Surrogate-model predictions

crystal  theory  remark  interfacial work of separation [J/m2]
P4mm BaTiO₃(110) with a Pm3̄m ScPt₃(111) overlayer  ML-predicted r2SCAN+rVV10  this method failed a lab check: work of separation  1.54
Pbca HfO₂(010) with a P4̄2₁c Pd₄S(001) overlayer  ML-predicted r2SCAN+rVV10  this method failed a lab check: work of separation  1.67
I4/mmm ZrH₂(101) with a Pm3̄m TiIr₃(100) overlayer  ML-predicted r2SCAN+rVV10  -  4.03
P4₂/mnm TaO₂(110) with a P6/mmm YSi₂(101̄0) overlayer  ML-predicted r2SCAN+rVV10  -  1.28
Fm3̄m CaO(100) with a Pnnm OsSb₂(101) overlayer  ML-predicted r2SCAN+rVV10  -  0.76
Pm-3m LaSn3(100) on I4/mcm CuAl2(101)  ML-predicted r2SCAN+rVV10  -  1.7
Fd3̄m Si(110) with a Cmcm CrB(111) overlayer  ML-predicted r2SCAN+rVV10  this method failed a lab check: work of separation  2.98
P3₁21 AlPO₄(101̄0) with a P4₂/mnm MoO₂(101) overlayer  ML-predicted r2SCAN+rVV10  this method failed a lab check: work of separation  1.4
P-3m1 TiTe2(0001) on P63/mmc Ti(0001)  ML-predicted r2SCAN+rVV10  -  2.12
P6̄m2 MoP(0001) with a Cmcm CrB(111) overlayer  ML-predicted r2SCAN+rVV10  -  5.27
Y(0001) on SrSnO3(001) (orthorhombic perovskite structure)  ML-predicted r2SCAN+rVV10  this method failed a lab check: a work of adhesion's change between two substrates  4.36
Fm-3m ErSb(100) on I4/mmm ZrAl3(001)  ML-predicted r2SCAN+rVV10  -  1.56
P4/mmm NbIr(101) with a P6/mmm LaGa₂(101̄2) overlayer  ML-predicted r2SCAN+rVV10  -  2.73
Pm3̄m BaMoO₃(111) with an Imm2 Cu₂SnTe₃(121) overlayer  ML-predicted r2SCAN+rVV10  -  1.78
P2₁3 RuSi(100) with a P4/mmm FePd(001) overlayer  ML-predicted r2SCAN+rVV10  this method failed a lab check: work of separation  4.7
F-43m CdS(100) on I41/a BaMoO4(001)  ML-predicted r2SCAN+rVV10  -  0.7
Pm3̄m YPd₃(111) with a P6₃mc MoN(112̄0) overlayer  ML-predicted r2SCAN+rVV10  -  3.42
P4mm BaTiO₃(100) with a Cmcm CaAg(010) overlayer  ML-predicted r2SCAN+rVV10  this method failed a lab check: work of separation  2.15
I4̄2m Cu₂ZnGeS₄(001) with a Pnma Sr₂Ge(001) overlayer  ML-predicted r2SCAN+rVV10  -  1.2
I4/mmm TaNi₂(001) with a P6₃/mmc Tm(0001) overlayer  ML-predicted r2SCAN+rVV10  -  4.1
P6₃mc InN(101̄0) with a Pnma PtSi(011) overlayer  ML-predicted r2SCAN+rVV10  this method failed a lab check: work of separation  2.96
Ibam SiSe₂(010) with a Pm3̄m Ti₃AlC(100) overlayer  ML-predicted r2SCAN+rVV10  this method failed a lab check: work of separation  2.15
P6₃/mmc Co(101̄0) with a Fm3̄m Au(100) overlayer  ML-predicted r2SCAN+rVV10  -  3.05
R3̄m Ba₂NF(101̄4) with a Fd3̄m LaRu₂(100) overlayer  ML-predicted r2SCAN+rVV10  this method failed a lab check: work of separation  1.77
P21/m HfTe3(001) on Fm-3m Li2S(111)  ML-predicted r2SCAN+rVV10  this method failed a lab check: work of separation  0.33
R3̄m MgCN₂(011̄2) with a P4₂/mnm SnO₂(101) overlayer  ML-predicted r2SCAN+rVV10  -  0.72
Cmc2₁ Bi₂SiO₅(110) with a P4/mmm MnPd(110) overlayer  ML-predicted r2SCAN+rVV10  this method failed a lab check: work of separation  1.44
P4₃2₁2 ZnP₂(001) with a Pm3̄m HfIr₃(100) overlayer  ML-predicted r2SCAN+rVV10  this method failed a lab check: work of separation  3.01
I4/mcm Ir₃Si(101) with a Pm3̄m TaIr₃(100) overlayer  ML-predicted r2SCAN+rVV10  -  5.91
R-3m Ba3Nb2O8(01-12) on Pnnm FeAs2(001)  ML-predicted r2SCAN+rVV10  -  0.85
P3̄m1 Sm₂O₂Se(011̄1) with a Pm3̄m TiIr₃(100) overlayer  ML-predicted r2SCAN+rVV10  this method failed a lab check: work of separation  2.27
Fm3̄m Fe₃Al(110) with an I4₁/amd Sn(100) overlayer  ML-predicted r2SCAN+rVV10  -  2.35